# ML estimates for materials that may not exist (not simulated directly)

Calculations on Na2MnZr2S6 in C2/m with ML-DFT-r2SCAN yield a mean electron effective mass of 1.04 m_e.
With ML-r2SCAN+U and HSE06, we obtain for Ni4SnOs3O12 in P-3 an electronic permittivity of 6.73.
Calculations on the cubic SrCl2(110)/tetragonal SrMoO4(101) heterointerface with ML-r2SCAN+rVV10 with HSE06 band edges yield a valence offset (film less substrate) of 0.22 eV.
Calculations on La2PtS6 in P-3m1 with ML-DFT-r2SCAN yield a bulk modulus of 59 GPa.
With ML-DFT-r2SCAN, we obtain for a neutral O vacancy in LaRuPO in P4/nmm (O-rich) a formation energy of 6.01 eV.
Calculations on As26H38Ge2O4 in P-1 with ML-r2SCAN+rVV10 yield a mean electron effective mass of 1.75 m_e.
Calculations on the La2MgSnTe6(10-2) surface in P21/m with ML-r2SCAN+rVV10 yield a surface energy of 0.46 J/m2.
With an ML model of a learned potential, we obtain for amorphous silicon titanium yttrium lanthanum oxide (Ti/(Si+Ti+Y+La) = 0.06, Y/(Si+Ti+Y+La) = 0.04, La/(Si+Ti+Y+La) = 0.02) a density of 2.36 g/cm³.
With ML-DFT-r2SCAN, we obtain for the (010) surface of Hf2Sn3 in Cmce a work function of 4.26 eV.
With ML-r2SCAN+U, we obtain for ZnPO3 in Cmcm a mean linear thermal expansion at 300 K of 8.7 ppm/K.
With ML-DFT-HSE06, we obtain for amorphous As15Ge5S58Se22 (remark: a learned potential made the glass) an estimated gap without tail states of 2.69 eV.
Calculations on YCr2Si2 in I4/mmm with ML-DFT-r2SCAN yield a formation energy of -0.54 eV/atom.
With ML-DD-r2SCANH with spin-orbit coupling, we obtain for NdTiTaO6 in P63/m (remark: 4f levels left out) an estimated band gap of 6.14 eV.
With ML-r2SCAN with HSE06 band edges, we obtain for a substitutional nitrogen impurity in Ge in P63/mmc (in the growth limit that most favours this defect) (remark: further charges may be stable) a formation energy with Fermi level in mid gap of 3.37 eV.
With ML-r2SCAN+rVV10, we obtain for Ag(001) on MoSi-ended Mo3Si(001) (A15 structure) (remark: this method failed a lab check) a work of separation of 2.49 J/m².
Calculations on a dilute Si solute in Pt in Fm-3m with ML-DFT-r2SCAN yield a heat of solution from its element of -1.40 eV.
With ML-r2SCAN+rVV10, we obtain for a dilute W solute in C in P63/mmc a heat of solution from its element of 4.81 eV.
With ML-r2SCAN+rVV10 with HSE06 band edges, we obtain for Pt3Sn(111)/single-layer GeS (remark: this method failed a lab check) an electron barrier of 1.18 eV.
Calculations on the neutral sulfur vacancy in Na2PdS2 in Immm (in the sulfur-rich limit) with ML-DFT-r2SCAN yield a formation energy of 2.53 eV.
With ML-HSE06 with spin–orbit coupling, we obtain for the In0.25Ga0.75As0.0625Sb0.9375–InAs1−xPx (x = 0.1875) heterointerface, pseudomorphic on InP(110) (remark: this method failed a lab check) a hole barrier from the first layer into the second of 0.86 eV.
Calculations on NaLiSrCl4 in Imma with ML-r2SCAN+rVV10 yield a mean electron effective mass of 0.50 m_e.
With ML-DFT-r2SCAN, we obtain for the PtOsRh(10-10) surface in P-62m a surface energy of 2.52 J/m2.
Calculations on As on Ga's site in GaIn2As3 in Cc with ML-r2SCAN with HSE06 band edges (remark: further charges may be stable) yield a transition level above valence band (+1/0) of 0.60 eV.
Calculations on F-43m CdTe(111)B on I41/amd BaCu2O2(100) with ML-r2SCAN+rVV10 (remark: this method failed a lab check) yield a work of separation of 0.91 J/m².
With ML-r2SCAN+rVV10, we obtain for bcc K(110) grown on tetragonal BaS3(101) (remark: this method failed a lab check) a work of separation of 1.02 J/m².
With ML-DFT-HSE06, we obtain for a sulfur-for-phosphorus substitution in In4AsP3 in P-43m (remark: further charges may be stable) a transition level above valence band (0/-1) of 1.49 eV.
Calculations on rutile RuO2(110) deposited on cubic InSb(100) with ML-r2SCAN+rVV10 with HSE06 band edges (remark: this method failed a lab check) yield an electron barrier of 0.08 eV.
Calculations on PdGe on AlN(0001) with ML-r2SCAN with HSE06 band edges (remark: this method failed a lab check) yield an electron barrier of 2.67 eV.
With an ML model of the study of a defect (r2SCAN+rVV10, against HSE06's band edges), we obtain for an aluminum-for-zinc substitution in Cd2ZnTe3 in Cc (remark: further charges may be stable) a defect's formation energy in mid-gap, under the growth that favours it of -0.06 eV.
Calculations on Zr5As2 in C2/m with ML-DFT-r2SCAN yield a bulk modulus of 122 GPa.
Calculations on BeI2 in Cmce with ML-HSE06+D3 yield an estimated band gap of 4.71 eV.
Calculations on amorphous strontium silicon oxide (Si/(Sr+Si) = 0.27) with an ML model of a learned potential yield a density of 4.05 g/cm³.